Learned estimates of DFT results:

ML-r2SCAN run on Ti₆Se₅S(010) surface (space group No. 12) finished: E_surf = 0.90 J/m^2
ML-r2SCAN run on Cs8TeSe3 (space group Pm) finished: electron band mass = 0.36 m_e
ML-r2SCAN run on La₃Ni₄ (space group No. 63) finished: shear modulus of elasticity = 15.4 GPa
ML-r2SCAN and HSE06 run on PbRhF6 (space group R-3) finished: electronic part of the relative permittivity (εel) = 3.26